Within ML-DFT (r2SCAN), YCa2Pd (space group Cmcm, #63) is found to have an estimated Eg of 0.0 eV.
YAgIn2 (space group P4/mmm) was studied in ML-DFT (r2SCAN), where its estimated Eg equals 0.0 eV.
Rb2TeI6 (space group P4/mnc, #128) was studied in ML-r2SCAN+rVV10, where its estimated Eg equals 1.6 eV.
Within ML-DFT (r2SCAN), Ho5Sc5Au48 (space group P31m, #157) (remark: 4f levels left out) is found to have an estimated Eg of 0.0 eV.
RbZnScTe3 (space group Cmcm, #63) was studied in ML-r2SCAN+rVV10, where its estimated Eg equals 1.2 eV.
Be7Zn14SnSeS22 (space group C2/c, #15) was studied in ML-r2SCAN+rVV10, where its estimated Eg equals 1.4 eV.
Within ML-DFT (r2SCAN), BaNb2O6 (space group Pmma) is found to have an estimated Eg of 2.5 eV.
Within ML-r2SCAN+rVV10, KAl2PSe2 (space group P-4m2, #115) is found to have an estimated Eg of 2.1 eV.
Within ML-DFT (r2SCAN), Ni2CoN10 (space group Cm) is found to have an estimated Eg of 0.0 eV.
Pt2Mn3Zn (space group P6_3/mmc, #194) was studied in ML-DFT (r2SCAN), where its estimated Eg equals 0.0 eV.
TbTiFe4B3C4 (space group P2_1/m, #11) was studied in ML-DFT (PBEsol) (remark: 4f levels left out), where its estimated Eg equals 0.0 eV.
Pm3Mg5Ta4Nb2 (space group P-62m, #189) was studied in ML-DFT (r2SCAN) (remark: 4f levels left out), where its estimated Eg equals 0.0 eV.